Machine-learning estimates, not calculations

* HfSiO4 (space group I41/amd), B substituting for Si directly beside the Be-on-Hf substitution: ML-HSE06 (remark: shallow levels aren't counted) position of the +1/0 level above the VBM 0.81 eV
* zinc-blende ZnSe (space group F-43m), P-on-Zn substitution and the Sc_Zn substitutional defect on neighbouring sites: surrogate HSE06 binding energy (positive if they attract) (between neutral defects) 1.32 eV
* α-quartz SiO2 (space group P3221), complex of Ca substituting for Si and a Ge_Si substitution: ML-estimated HSE06 energy released by the reaction Ca_Si(+2) + Ge_Si(0) → Ca_Si–Ge_Si(+2) 0.32 eV
* HfO2 (space group Pca21), Ni_Hf-V_O pair: ML-predicted HSE06 binding energy when E_F lies at the host's own trapped hole's level 0.6 eV
* rutile TiO2 (space group P42/mnm), one K atom in an interstitial position and the V_Ti defect side by side: ML-estimated HSE06 (remark: shallow levels aren't counted) ε(+1/-1) above the valence band maximum 1.19 eV
* 4H-SiC, arsenic replacing a silicon atom next to tellurium at a carbon site: ML-estimated HSE06 binding energy, neutral complex from neutral partners 0.55 eV
* wurtzite GaN, one Cl atom in an interstitial position and one Na atom in place of a host Ga atom side by side: estimated HSE06 (remark: shallow levels aren't counted) E_C − ε(0/-1) 2.42 eV
* bixbyite In2O3, substitutional W on the In site in the first coordination shell of a single O vacancy: ML-estimated HSE06 binding energy for W_In(+3) + v_O(+1) + 2 e⁻ → W_In–v_O(+2) 0.15 eV
* GeO2 (space group P3121), vanadium migration by the interstitial mechanism, α-quartz, charge +3: surrogate r2SCAN migration barrier 0.94 eV
* rutile SnO2, complex of fluorine at an oxygen site and substitutional tellurium on the oxygen sublattice: ML-estimated HSE06 (remark: shallow levels aren't counted) transition level above valence band (+5/+3) 0.37 eV
* diamond, one Al atom in place of a host C atom and the Co interstitial on neighbouring sites: surrogate HSE06 pair binding energy (Al_C(0) + Co_i(+1) → Al_C–Co_i(+1)) 1.07 eV